formula & space group & case & functional & remark & result \\
\hline
amorphous Si46Al46Sc8 oxynitride with 7% N & - & - & ML-r²SCAN & a learned potential made the glass & ΔE_form -2.91 eV/atom \\
interface of LaAlO3 with CaSnO3, coherently strained to (001)-oriented SrTiO3 & - & - & an ML model of a dielectric-dependent hybrid + spin-orbit coupling & this method failed a lab check & ΔEv (LaAlO3 relative to CaSnO3) 0.78 eV \\
(11-20)-oriented rhombohedral ZnGeN2 surface & R-3m & from the bulk band edges & ML-HSE & - & VBM depth below vacuum 5.72 eV \\
monolayer α-In2Se3 (octahedral In down) on Pd(111) & - & - & ML-r²SCAN+rVV10 with HSE06 band edges & this method failed a lab check & ΦBn -0.20 eV \\
BaMg2Ag2In2 & R-3m & - & ML-r²SCAN & - & plasma energy ħω_p 4.62 eV \\
triclinic Sr4CaLa4MgTi6O24 & P1 & - & ML-r²SCAN & without LO-TO splitting & top zone-centre optical mode 820 cm-1 \\
hexagonal Na2Rh12As7 & P-6 & - & ML-r²SCAN & - & G 54 GPa \\
amorphous Al74Lu26 oxide & - & - & ML-r²SCAN+rVV10 & a learned potential made the glass & mass per unit volume 5.01 g/cm³ \\
ScIn3 on InP(001) & - & - & ML-r²SCAN with HSE06 band edges & this method failed a lab check & ΦBn 0.02 eV \\
melt-quenched amorphous B25C70H5 (at.%, density 3.063 g/cm³) & - & - & ML-r²SCAN & a learned potential made the glass & DC dielectric constant 13.5 \\
orthorhombic Nd2NiO4 & Cmce & - & ML-PBEsol+U & without LO-TO splitting & top zone-centre optical mode 709 cm-1 \\
monoclinic Mo3(OH)I5 & C2/c & - & ML-HSEsol & - & predicted band-gap energy 2.34 eV \\
(011)-oriented orthorhombic K2BeS2 surface & Immm & - & ML-r²SCAN & - & surface energy σ 0.22 J/m² \\
(100)-oriented tetragonal RuPdPtScZn surface & P4/nmm & - & ML-r²SCAN & - & work function Φ 4.34 eV \\
CdH7Tl5O2 & P1 & (1-11) surface & an ML model of the study of adsorption in HSE06 (starting from r²SCAN+rVV10's structures) & - & CO adsorption energy (HSE06) -0.06 eV \\
Y8MnNi8Bi7 & F-43m & (211) surface & ML-r²SCAN+rVV10 & - & surface energy σ 1.44 J/m² \\
V4Sc2C3 & R-3m & (0001) surface & ML-r²SCAN & - & work function Φ 4.19 eV \\
triclinic Sr7ZrTa2P2O19 & P1 & - & ML-r²SCAN & - & static dielectric constant κ 22.3 \\
melt-quenched amorphous (SnO2)0.83(ZnO)0.13(SiO2)0.04 & - & - & ML-r²SCAN+rVV10 & a learned potential made the glass & E 122 GPa \\
orthorhombic In2SnO5 & Cmcm & Li_i defect & ML-DD-RSH-CAM & further charges may be stable & E(+/0) - E_VBM 4.36 eV \\
amorphous Ta81Hf7Ga7Mo5 & - & - & ML-r²SCAN & a learned potential made the glass & per-atom formation energy 0.13 eV/atom \\
AgZnPS4 & Pna21 & Mg on Zn's site, in the growth that favours it most & ML-r²SCAN with HSE06 band edges & further charges may be stable & energy of defect formation with the Fermi level at the gap centre 0.12 eV \\
orthorhombic LaAuOSe & Cmme & - & ML-r²SCAN & - & static dielectric constant κ 18.9 \\
monoclinic NpAsTe2 & P2/c & - & ML-r²SCAN+rVV10 & - & ΔEf -0.82 eV/atom \\